Estimates, from a fitted model

For each compound: ML-estimated longitudinal sound velocity [km/s]; ML-estimated highest zone-centre phonon frequency [cm-1]; ML-estimated linear thermal expansion coefficient [10⁻⁶ K⁻¹]
K2Cd5As4 is 3.42, 186, 22.0
Fe3Au is 4.22, 259, 12.3
Zn2Si0.95Gd0.05H2O5 is 5.6, 2349, 5.7
Nb2Ga5 is 5.7, 287, 11.5
CIr (P-6m2, #187) is 5.9, 691, 6.0
TiCoN is 8.2, 578, 8.6
Cu0.8Na0.2InSe2 is 3.58, 240, 11.3
Sc3AlC2 is 8.3, 586, 9.2
MnSnSb is 3.61, 176, 18.2
CaCo1.664Ni0.103As2Pt0.103 is 4.60, 287, 15.4
K2Se5 is 2.88, 253, 31.9
Ce0.98Sr0.02 is 2.31, 190, 7.6
Ag0.89Cu0.11InTe2 is 3.21, 178, 7.4
Ni4Sn2.5F9.5 is 3.99, 522, 17.7
Cd2GeS4 is 3.93, 402, 7.9
Be2SiSe4 is 4.89, 565, 10.0
TiSO is 6.5, 601, 12.2
CAlMo2 is 6.8, 618, 8.3
ZrCuFe (F-43m, #216) is 5.1, 280, 11.1
Li0.4CoO1.8S0.2 is 5.9, 975, 13.7
CdInAgSe3 is 3.51, 225, 4.2
Mg2Pd0.079Si0.711Sn0.2Sb0.01 is 6.5, 303, 14.6
Ru0.7Ni0.3 is 6.2, 263, 8.5